Learned estimates of DFT results for real and hypothetical materials.

* triclinic Li2YHfCr5S12 in #2: ML-r²SCAN ν of the strongest IR band 279 1/cm
* orthorhombic CdBrF in #62: ML-r2SCAN+rVV10 and r2SCAN ν of the strongest IR band 250 1/cm
* BaSeO4 in I41/a: ML-r²SCAN ν of the strongest IR band 862 1/cm
* hexagonal Hf2N2Se in #194: ML-r²SCAN ν of the strongest IR band 505 1/cm
* monoclinic MgTi5SnO14 in #12: ML-r2SCAN+U and HSE06 ν of the strongest IR band 273 1/cm
* trigonal LuSc7O12 in #156: ML-r²SCAN ν of the strongest IR band 355 1/cm
* orthorhombic BiTaO4 in #36: ML-r²SCAN ν of the strongest IR band 232 1/cm
* CsNaV2O6 in C2/c: ML-r²SCAN ν of the strongest IR band 672 1/cm